# Properties predicted by machine learning (not simulated directly)

ML-r²SCAN+rVV10 predicts that TiN(100)/InGaO3(0001) (remark: this method failed a lab check) has a W_sep of 1.7 J m⁻².